Surrogate-model predictions

With estimated HSE06, we obtain for interstitial F next to interstitial Na in c-BN (remark: shallow levels aren't counted) a distance of the +1/0 level below the conduction band of 5.1 eV.
With estimated HSE06, we obtain for a nearest-neighbor pair of a Cu interstitial and an In_Hf substitution in ferroelectric orthorhombic HfO2 (remark: shallow levels aren't counted) a ε(-3/-4) measured down from the conduction band edge of 0.09 eV.
Calculations on a single Mg atom replacing Si with a single In atom replacing Si as its nearest neighbour in diamond cubic Si with ML-HSE06 (remark: shallow levels aren't counted) yield a ε(+1/0) measured down from the conduction band edge of 1.06 eV.
With surrogate HSE06, we obtain for C on Se's site next to interstitial vanadium (V, which isn't a vacancy) in 2H-WSe2 (P63/mmc) (remark: shallow levels aren't counted) a charge-state transition level (+1/0) under the CBM of 0.83 eV.
Calculations on the nearest-neighbour configuration of the Zn-on-Ge substitution and one Zn atom in place of a host Ge atom in diamond-cubic Ge (Fd-3m) with ML-HSE06 (remark: shallow levels aren't counted) yield a -3/-4 level below the conduction band minimum of 0.05 eV.
With estimated HSE06, we obtain for In at a site normally held by Al adjacent to Li on the Al sublattice in alpha-Al2O3 (R-3c) (remark: shallow levels aren't counted) a ε(+2/+1) measured down from the conduction band edge of 7.97 eV.
Calculations on the Hf_Ga-Co_i pair in wurtzite GaN with ML-estimated HSE06 (remark: shallow levels aren't counted) yield a depth of the +2/+1 level below the CBM of 0.12 eV.
With ML-predicted HSE06, we obtain for a complex of an extra, interstitial Cl atom and a H interstitial in cubic BAs (F-43m) (remark: shallow levels aren't counted) a CBM-referenced depth of ε(+1/0) of 1.71 eV.
With surrogate HSE06, we obtain for a complex of an In_Si substitution and titanium in place of one silicon atom in β-Si3N4 (remark: shallow levels aren't counted) a E_C − ε(-2/-3) of 0.01 eV.
Calculations on a pair made of a lattice vacancy and an interstitial vanadium atom in carbon (No. 227) with ML-HSE06 (remark: shallow levels aren't counted) yield a transition level below conduction band (0/-1) of 1.88 eV.
With ML-HSE06, we obtain for substitutional Nb on the In site in the first coordination shell of Mo substituting for In in In0.5Ga0.5As, with In and Ga in alternate (001) planes (the real alloy is mostly random) (remark: shallow levels aren't counted) an energy of the +1/0 transition below the conduction band bottom of 0.1 eV.
With ML-predicted HSE06, we obtain for the first-neighbour pair formed by I occupying one C site and the Si interstitial in 4H-SiC (remark: shallow levels aren't counted) a CBM-referenced depth of ε(0/-1) of 0.11 eV.
With ML-estimated HSE06, we obtain for the C_i defect in the first coordination shell of C at a site normally held by O in wurtzite BeO (remark: shallow levels aren't counted) a ε(+3/+2) measured down from the conduction band edge of 8.69 eV.
With ML-estimated HSE06, we obtain for a complex of a Cl_F substitution and a F atom at an interstitial site in CaF2 (Fm-3m) (remark: shallow levels aren't counted) a transition level below conduction band (+3/+2) of 9.1 eV.
With estimated HSE06, we obtain for a complex of a H atom at an interstitial site and an extra, interstitial Mn atom in monoclinic ZrO2 (remark: shallow levels aren't counted) a +4/+3 level below the conduction band minimum of 3.39 eV.
Calculations on C at a site normally held by O directly beside a vacancy on the O sublattice in hexagonal La2O3 with ML-HSE06 (remark: shallow levels aren't counted) yield an energy of the +1/0 transition below the conduction band bottom of 2.18 eV.